Estimates for ideal, clean interfaces

Within surrogate r²SCAN+rVV10, Zn(10-10) on MoGe2(001) is found to have an ideal work of separation (W_sep) of 2.72 J m⁻². YB6(110) on Pd3Te2(010) was studied in surrogate r²SCAN+rVV10, where its ideal work of separation (W_sep) equals 2.46 J m⁻². Within surrogate r²SCAN+rVV10, LaSn3(111) on tetragonal MoO2(101) is found to have an ideal work of separation (W_sep) of 1.43 J m⁻². YGe(111) on Sb(0001) was studied in surrogate r²SCAN+rVV10, where its ideal work of separation (W_sep) equals 0.78 J m⁻². Within surrogate r²SCAN+rVV10, Nb3Pt(111) on Sc3InN(111) is found to have an ideal work of separation (W_sep) of 3.32 J m⁻². RbTbSe2(11-20) on SrMg2Sb2(0001) was studied in surrogate r²SCAN+rVV10, where its ideal work of separation (W_sep) equals 0.71 J m⁻². Within surrogate r²SCAN+rVV10, Fm-3m NdSb(100) on P4/mcc NbTe4(110) is found to have an ideal work of separation (W_sep) of 0.69 J m⁻². NaTmS2(0001) on InSiTe3(0001) was studied in surrogate r²SCAN+rVV10, where its ideal work of separation (W_sep) equals 0.28 J m⁻². V2AlC(0001) on Co2MnGe(110) was studied in surrogate r²SCAN+rVV10, where its ideal work of separation (W_sep) equals 5.15 J m⁻². Fm-3m NdSb(100) on P-3m1 MgCl2(0001) was studied in surrogate r²SCAN+rVV10 (remark: this method failed a lab check: work of separation), where its ideal work of separation (W_sep) equals 0.15 J m⁻². Within surrogate r²SCAN+rVV10, AuSn4(001) on Ta3B2(110) is found to have an ideal work of separation (W_sep) of 2.98 J m⁻². P21/c As2S3(010) on Fm-3m GeTe(111) was studied in surrogate r²SCAN+rVV10, where its ideal work of separation (W_sep) equals 0.31 J m⁻². Within surrogate r²SCAN+rVV10, Zr(10-10) on Ni3Sn4(100) is found to have an ideal work of separation (W_sep) of 4.04 J m⁻². Mo2B(211) on tetragonal PbTiO3(100) was studied in surrogate r²SCAN+rVV10 (remark: this method failed a lab check: work of separation), where its ideal work of separation (W_sep) equals 2.19 J m⁻². Within surrogate r²SCAN+rVV10, YGe3(010) on InN(10-10) (remark: this method failed a lab check: work of separation) is found to have an ideal work of separation (W_sep) of 2.31 J m⁻². Within surrogate r²SCAN+rVV10, I4/mmm TaNi2(001) on P63/mmc Cd(10-10) is found to have an ideal work of separation (W_sep) of 3.13 J m⁻². Within surrogate r²SCAN+rVV10, YB2(10-11) on ZrSe3(001) (remark: this method failed a lab check: work of separation) is found to have an ideal work of separation (W_sep) of 1.57 J m⁻². AuSn(0001) on TiSi2(010) [Fddd] was studied in surrogate r²SCAN+rVV10, where its ideal work of separation (W_sep) equals 2.34 J m⁻². Within surrogate r²SCAN+rVV10, monoclinic Al2O3(100) on Ba2NF(01-12) is found to have an ideal work of separation (W_sep) of 0.36 J m⁻². a film of Pb(001) on SnO2(101) was studied in surrogate r²SCAN+rVV10 (remark: this method failed a lab check: a work of adhesion's change between two substrates), where its separation work equals 1.02 J m⁻². C2/m NbTe2(20-1) on Fm-3m CeO2(111) was studied in surrogate r²SCAN+rVV10 (remark: this method failed a lab check: work of separation), where its ideal work of separation (W_sep) equals 0.47 J m⁻². Within surrogate r²SCAN+rVV10, MgTe(10-10) on YI3(0001) is found to have an ideal work of separation (W_sep) of 0.18 J m⁻². Within surrogate r²SCAN+rVV10, TiAl3(101) on SiO2(100) [I-42d] (remark: this method failed a lab check: work of separation) is found to have an ideal work of separation (W_sep) of 2.47 J m⁻². Within surrogate r²SCAN+rVV10, Fm-3m SrS(100) on Pnma TlF3(010) is found to have an ideal work of separation (W_sep) of 1.14 J m⁻².